Estimates from a network trained on simulations for materials that may not exist (not calculations):

chalcopyrite magnesium germanium arsenide(100) slab
functional: ML-r2SCAN+rVV10
γ<sub>surf</sub>: 0.87 J/m2

Ti4CoIr [C2/m], (11-2) surface
functional: ML-r2SCAN meta-GGA
γ<sub>surf</sub>: 2.25 J/m2

W<sub>2</sub>As<sub>3</sub>(110) slab [C2/m]
functional: ML-r2SCAN meta-GGA
γ<sub>surf</sub>: 1.05 J/m2

Ca<sub>2</sub>Sc<sub>2</sub>O<sub>5</sub>(110) slab [Pbam]
functional: ML-r2SCAN meta-GGA
γ<sub>surf</sub>: 1.18 J/m2

Zr3P2 [P4/mbm], (100) surface
functional: ML-r2SCAN meta-GGA
γ<sub>surf</sub>: 1.85 J/m2

Li<sub>2</sub>NdCuOTeS(011) slab [Pmmn]
functional: ML-r2SCAN+rVV10
γ<sub>surf</sub>: 0.68 J/m2

La8Ga9Sn3Ge4 [P21/m], (102) surface
functional: ML-r2SCAN meta-GGA
γ<sub>surf</sub>: 0.87 J/m2

MnIrSn [F-43m], (100) surface
functional: ML-r2SCAN meta-GGA
γ<sub>surf</sub>: 1.51 J/m2